Estimates from a network trained on simulations for materials that may not exist.

We ran ML-r²SCAN+rVV10 with HSE06 band edges on the copper aluminum diselenide (110)/cubic cadmium sulfide (110) heterojunction and found that its valence band step from CdS to CuAlSe2 is 1.09 eV.
We ran ML-DFT (r2SCAN) on amorphous Ti55La23Ta22 oxide (remark: a learned potential made the glass) and found that its static dielectric constant is 26.0.
When Ir3Si(001)/arsenic triselenide (010) is calculated with ML-r²SCAN+rVV10 with HSE06 band edges (remark: this method failed a lab check), the n-SBH is 1.26 eV.
We ran ML-r²SCAN+rVV10 on a (0001) slab of erniggliite (SnTl2As2S6) (from the bulk band edges) and found that its IP is 5.19 eV.